Estimates, from a fitted model

Table. ML-estimated band-gap energy [electronvolts].
Sn8SbS3IBr12 2.2
In0.7Ga0.3Se 1.3
Ba3Mg2Sc4S4O23 5.9
Zn0.91Mn0.09O 3.3
Na0.7Rb0.3K2Sb 1.1
SmBi(SbO4)2 3.2
Sr2NbIrO6 2.0
Al1.02Ga0.98O3 (C2/m) 5.7